Surrogate-model predictions

the LaMg(100)/hexagonal Co(0001) interface was studied in surrogate r²SCAN+rVV10, where its work of separation (WoS) equals 3.1 J/m^2. Within surrogate r²SCAN+rVV10, Fm-3m Pb(100) on I41/amd TiO2(101) (remark: this method failed a lab check: work of separation) is found to have a work of separation (WoS) of 0.43 J/m^2. the TiSi₂(111) (Fddd)/ScPd₃(110) interface was studied in surrogate r²SCAN+rVV10, where its work of separation (WoS) equals 3.75 J/m^2. B-terminated ScB₂(11−21) (aluminium diboride type) with an Au(001) overlayer was studied in surrogate r²SCAN+rVV10 (remark: this method has passed no lab check, and failed one on pairs that react), where its interfacial cleavage energy equals 2.79 J/m^2. Within surrogate r²SCAN+rVV10, P-62m Pd2Si(0001) on F-43m BP(111)B (remark: this method failed a lab check: work of separation) is found to have a work of separation (WoS) of 2.58 J/m^2. CaO(110) (rock salt type) with a CuPd(110) overlayer was studied in surrogate r²SCAN+rVV10 (remark: this method failed a lab check: a work of adhesion's change between two substrates), where its interfacial cleavage energy equals 1.67 J/m^2. the AlGaN₂(100) [wurtzite (11-20)]/cubic BN(110) interface was studied in surrogate r²SCAN+rVV10, where its work of separation (WoS) equals 1.35 J/m^2. Within surrogate r²SCAN+rVV10, the PdCu₃(111)/BaTe₃(100) interface (remark: this method failed a lab check: work of separation) is found to have a work of separation (WoS) of 1.62 J/m^2. Pt3Sn(111) on HfSiO4(101) (zircon structure) was studied in surrogate r²SCAN+rVV10 (remark: this method failed a lab check: a work of adhesion's change between two substrates), where its interfacial cleavage energy equals 1.31 J/m^2. Within surrogate r²SCAN+rVV10, Fm-3m TaN(100) on I4/mcm Ba3SiO5(001) (remark: this method failed a lab check: work of separation) is found to have a work of separation (WoS) of 1.41 J/m^2. the SrF₂(111)/KLaTe₂(0001) interface was studied in surrogate r²SCAN+rVV10, where its work of separation (WoS) equals 0.14 J/m^2. Within surrogate r²SCAN+rVV10, the β-Co(100)/YB₂(10-11) interface is found to have a work of separation (WoS) of 3.58 J/m^2. Within surrogate r²SCAN+rVV10, the ThSe(100)/CuAu(110) interface is found to have a work of separation (WoS) of 2.1 J/m^2. Within surrogate r²SCAN+rVV10, the Pt₂Si(100)/PtIn₂(111) interface is found to have a work of separation (WoS) of 2.1 J/m^2. the RuAl(100)/Sn(101) interface was studied in surrogate r²SCAN+rVV10, where its work of separation (WoS) equals 4.04 J/m^2. Within surrogate r²SCAN+rVV10, P4/nmm LaOBr(001) on Fm-3m SrF2(110) is found to have a work of separation (WoS) of 0.23 J/m^2. the AlGa₃N₄(010) [wurtzite (11-20)]/Sr₂Sn(100) interface was studied in surrogate r²SCAN+rVV10, where its work of separation (WoS) equals 1.22 J/m^2. Within surrogate r²SCAN+rVV10, Pm-3m NbIr3(110) on P63/mmc Mg(10-10) is found to have a work of separation (WoS) of 3.96 J/m^2. Within surrogate r²SCAN+rVV10, the YMg(100)/CoPt(001) interface is found to have a work of separation (WoS) of 4.16 J/m^2. the α-W(111)/TiB(101) interface was studied in surrogate r²SCAN+rVV10, where its work of separation (WoS) equals 4.91 J/m^2. P63/mmc Ti2GaC(0001) on P21/c Co2Al9(001) was studied in surrogate r²SCAN+rVV10, where its work of separation (WoS) equals 4.31 J/m^2. Within surrogate r²SCAN+rVV10, the Sc₂C(0001)/Ti₃AlC(100) interface is found to have a work of separation (WoS) of 3 J/m^2. the KSnAs(10-10)/tetragonal BaTiO₃(100) interface was studied in surrogate r²SCAN+rVV10, where its work of separation (WoS) equals 0.95 J/m^2. I4/mmm NbGa3(001) on Pbam Bi2Al4O9(010) was studied in surrogate r²SCAN+rVV10 (remark: this method failed a lab check: work of separation), where its work of separation (WoS) equals 0.53 J/m^2.